{"compound": "Fe3Pt on Si(001)", "method": "ML-r2SCAN", "γ_int [J/m²]": 1.25}
{"compound": "MgZr2Sc9H18", "space_group": "No. 2", "method": "ML-r2SCAN", "incompressibility [GPa]": 92}
{"compound": "(100)-oriented MgPu2O6 surface", "space_group": "No. 136", "system": "from the bulk band edges", "method": "ML-HSE06", "ionization energy [eV]": 8.03}
{"compound": "orthorhombic PtGe(001) contact on rhombohedral BaTiO3(11-20)", "method": "ML-r2SCAN+rVV10 with HSE06 band edges", "remark": "this method failed a lab check", "E_c − E_F at the interface [eV]": 0.23}
{"compound": "PuSbO5", "space_group": "No. 15", "method": "ML-r2SCAN+U", "formation enthalpy [eV atom⁻¹]": -2.28}
{"compound": "Zn(OH)2·H2O", "space_group": "P31c", "method": "ML-r2SCAN", "m_h* [m0]": 4.8}
{"compound": "RhNi on SiO2", "method": "ML-r2SCAN", "remark": "a learned potential made the glass; this method failed a lab check", "effective work function [eV]": 4.48}
{"compound": "amorphous Si87Hf13 oxide", "method": "ML-r2SCAN+rVV10", "remark": "a learned potential made the glass", "mass density [g cm⁻³]": 2.95}
{"compound": "LaMg4", "space_group": "No. 139", "system": "neutral lanthanum vacancy (VLa), La-rich conditions", "method": "ML-r2SCAN", "defect formation enthalpy ΔH_f [eV]": 2.57}
{"compound": "Na2Li4Ti4Te9", "space_group": "P3m1", "method": "ML-r2SCAN", "formation enthalpy [eV atom⁻¹]": -0.99}
{"compound": "Y5Pd2Ag", "space_group": "No. 140", "method": "ML-r2SCAN", "plasma frequency [eV]": 2.14}
{"compound": "Zn2(SbO3)Br2", "space_group": "No. 56", "system": "zinc vacancy migration, ion charge: 2, path: the easiest", "method": "ML-r2SCAN+rVV10 on a learned potential's paths", "migration energy barrier [eV]": 0.78}
{"compound": "Re3Cr on HfSiO4", "method": "ML-r2SCAN", "remark": "a learned potential made the glass", "unrelaxed work of separation [J/m²]": 1.73}
{"compound": "Mg3Ni20Sn6", "space_group": "No. 225", "method": "ML-r2SCAN", "average linear thermal expansivity at T = 300 K [10⁻⁶/K]": 13.8}
{"compound": "Pb(001)/NbN(001) stack", "method": "ML-r2SCAN+rVV10", "remark": "this method failed a lab check", "reversible work per unit area to separate the interface into two free surfaces [J/m²]": 0.97}
{"compound": "Li9Mn10O20", "space_group": "No. 1", "method": "ML-r2SCAN", "incompressibility [GPa]": 110}
{"compound": "YAgSn2Se4", "space_group": "P2/m", "method": "ML-r2SCAN", "incompressibility [GPa]": 57}
{"compound": "GaSb/AlP1−xSbx (x = 0.125) grown on InP(001)", "method": "ML-HSE06 + spin-orbit coupling", "remark": "this method failed a lab check", "electron barrier from GaSb into AlP0.875Sb0.125 [eV]": -0.58}
{"compound": "Pb2UO2(VO4)2", "space_group": "No. 2", "system": "Pb–U antisite pair, charge: 0", "method": "ML-r2SCAN", "formation energy of a close antisite pair [eV]": 2.81}
{"compound": "GaP1−xSbx (x = 0.3125)/In0.3125Al0.4375Ga0.25As0.5Sb0.5 grown on GaAs(001)", "method": "ML-HSE06 + spin-orbit coupling", "remark": "this method failed a lab check", "electron barrier from GaP0.6875Sb0.3125 into In0.3125Al0.4375Ga0.25As0.5Sb0.5 [eV]": -0.14}
{"compound": "(001)-oriented BaAg2SiTe4 surface", "space_group": "No. 23", "method": "ML-r2SCAN", "surface formation energy [J/m²]": 0.24}
{"compound": "amorphous B61Si23Mg16 oxide", "method": "ML-r2SCAN+rVV10", "remark": "a learned potential made the glass", "E_form [eV atom⁻¹]": -2.69}
{"compound": "amorphous Si51Ge30Y11Ti8 oxide", "method": "ML-r2SCAN with HSE06's shift", "remark": "a learned potential made the glass; this method failed a lab check", "predicted Tauc optical gap [eV]": 5.09}
{"compound": "(100)-oriented Cu2SnTe3 surface", "space_group": "No. 136", "method": "ML-r2SCAN", "surface formation energy [J/m²]": 0.25}
{"compound": "a-La2O3–ZrO2–SiO2 (58.7 mol% La2O3, 22.2 mol% ZrO2, 19 mol% SiO2)", "method": "ML-r2SCAN+rVV10", "remark": "a learned potential made the glass", "E_form [eV atom⁻¹]": -3.66}
{"compound": "a-Se85As11Ga4", "method": "ML-HSE06", "remark": "a learned potential made the glass", "predicted electronic band gap ignoring tail states [eV]": 2.07}
{"compound": "rhombohedral YOF(0001)/tetragonal CsAgO(110) heterostructure", "method": "ML-r2SCAN+rVV10 with HSE06 band edges", "hole barrier from YOF into CsAgO [eV]": -2.57}
{"compound": "Sc4Rh2In5", "space_group": "P2/m", "system": "(110) surface", "method": "ML-r2SCAN", "work function Φ [eV]": 4.08}
{"compound": "BeB2Se4", "space_group": "No. 82", "method": "ML-DD-r2SCANH with spin-orbit coupling", "predicted energy band gap [eV]": 3.03}
{"compound": "Ba6ZnNi3Rh9O31", "space_group": "No. 2", "method": "ML-r2SCAN", "incompressibility [GPa]": 104}
{"compound": "KC6O3SH2Br2", "space_group": "No. 2", "system": "potassium interstitial migration, ion charge: 1, path: the easiest", "method": "ML-HSE06 on a learned potential's paths", "migration energy barrier [eV]": 0.42}
{"compound": "amorphous Sn16Sb14Te70", "method": "ML-r2SCAN+rVV10", "remark": "a learned potential made the glass", "Young modulus [GPa]": 22.6}